Machine-learning estimates, not calculations

ML-HSE06 predicts that Sn occupying one Mg site directly beside Y on the Mg sublattice in rock-salt MgO (remark: shallow levels aren't counted) has a transition level above valence band (0/-1) of 6.21 eV. surrogate HSE06 predicts that P on Si's site next to interstitial Mn in 4H-SiC (remark: shallow levels aren't counted) has a transition level for +1/0 relative to the VBM of 2.69 eV. ML-HSE06 gives Si substituting for Al in the first coordination shell of Be substituting for Al in corundum (Al2O3) (remark: shallow levels aren't counted) a (0/-2) level measured from the valence band maximum of 7.36 eV. ML-HSE06 gives a single Mn atom replacing Al as a nearest neighbour of C occupying one N site in wurtzite AlN (remark: shallow levels aren't counted) an energy of the +5/+1 transition above the valence band top of 0.09 eV. surrogate HSE06 gives Re on Ga's site next to S on N's site in wurtzite GaN (remark: shallow levels aren't counted) a ε(+3/+2) − E_V of 0.83 eV. estimated HSE06 predicts that C in place of one Hf atom paired with a Te_O substitution in monoclinic HfO2 (remark: shallow levels aren't counted) has a transition level above valence band (+8/+6) of 0.31 eV. ML-predicted HSE06 predicts that a nearest-neighbor pair of an extra, interstitial oxygen atom and a gallium atom occupying a hafnium site in Hf0.5Zr0.5O2 in hafnia's polar orthorhombic form, with Hf and Zr in alternate (001) planes (remark: shallow levels aren't counted) has an energy of the +2/+1 transition above the valence band top of 0.65 eV. ML-predicted HSE06 gives Ta on Ga's site next to interstitial O in β-Ga2O3 (remark: shallow levels aren't counted) a transition level above valence band (+2/0) of 2.03 eV.